Approximate values from a learned model for materials that may not exist.

melt-quenched amorphous Si–La–Y–O–N (15.5 at.% Si, 11.7 at.% La, 10.6 at.% Y, 57.9 at.% O and 4.4 at.% N) by an ML model of a learned potential → mass density 4.65 g cm⁻³
melt-quenched amorphous TiSiSe (atomic ratio Ti:Si:Se = 18:21:61) by an ML model of a learned potential → mass density 3.45 g cm⁻³
melt-quenched amorphous SbTeSeS (atomic ratio Sb:Te:Se:S = 5:60:7:28) by an ML model of a learned potential → mass density 5.00 g cm⁻³
melt-quenched amorphous GaGeSeS (atomic ratio Ga:Ge:Se:S = 20:5:61:14) by an ML model of a learned potential → mass density 4.07 g cm⁻³
melt-quenched amorphous GeS$_3$ by an ML model of a learned potential → mass density 2.27 g cm⁻³
melt-quenched amorphous GeAsTeS (atomic ratio Ge:As:Te:S = 23:9:12:56) by an ML model of a learned potential → mass density 3.08 g cm⁻³
amorphous Sr55Si33Al9Y3 oxide by an ML model of a learned potential → mass density 3.80 g cm⁻³
melt-quenched amorphous GaSiTeSe (atomic ratio Ga:Si:Te:Se = 8:15:58:19) by an ML model of a learned potential → mass density 4.69 g cm⁻³
amorphous As26Ga11Ge13S50 by an ML model of a learned potential → mass density 3.40 g cm⁻³
melt-quenched amorphous GaGeSeS (atomic ratio Ga:Ge:Se:S = 20:36:34:10) by an ML model of a learned potential → mass density 4.56 g cm⁻³
melt-quenched amorphous Al–Si–Sr–O (17.6 at.% Al, 11.2 at.% Si, 11.2 at.% Sr and 60 at.% O) by an ML model of a learned potential → mass density 3.19 g cm⁻³
melt-quenched amorphous Si–Al–Y–O–N (16.9 at.% Si, 14.2 at.% Al, 6.4 at.% Y, 58.1 at.% O and 4.4 at.% N) by an ML model of a learned potential → mass density 3.06 g cm⁻³